amorphous Si-Se (48 at.% Se, balance Si)
functional: ML-r²SCAN+D3
remark: a learned potential made the glass
estimated gap without tail states: 1.9 eV

(111) MgBi₄Te₇ surface (Pm), from the bulk band edges
functional: ML-HSE06 hybrid DFT
ionization potential: 5.1 eV

Zr₄Ru₃Pd (Pmmm)
functional: ML-r2SCAN meta-GGA
plasma frequency: 4.6 eV

amorphous tantalum zinc oxide (Ta₀.₇₃Zn₀.₂₇O₂.₀₉₅)
functional: ML-r²SCAN+rVV10
remark: a learned potential made the glass
formation energy: -2.8 eV/atom

amorphous S-Ga-Si-Te (26 at.% Ga, 25 at.% Si and 5 at.% Te, balance S)
functional: ML-r²SCAN+D3
remark: a learned potential made the glass
formation energy: -0.4 eV/atom

YGa(AlO₃)₂ (R3̄)
functional: ML-DD-r²SCANH with spin-orbit coupling
estimated band gap: 8.1 eV

Y₆B₈N₄O₇ (C2/c)
functional: ML-r2SCAN meta-GGA
remark: without LO-TO splitting
highest zone-center phonon frequency: 1437 cm⁻¹

Nb (110) deposited on SrMoO₄ (112)
functional: ML-r²SCAN+rVV10 with HSE06 band edges
electron barrier: 0.7 eV

WB (P2₁/m)
functional: ML-r2SCAN meta-GGA
formation energy: -0.3 eV per atom

Rb₂Se (Pnma)
functional: ML-HSE06 hybrid DFT
electronic permittivity: 3.5

(0001) LiHoSe₂ surface (R3̄m)
functional: ML-r²SCAN+rVV10
remark: 4f levels left out
ionization potential: 4.6 eV

monolayer SnSe2 on Pt(100)
functional: ML-r²SCAN+rVV10 with HSE06 band edges
remark: this method failed a lab check
electron barrier: 0.2 eV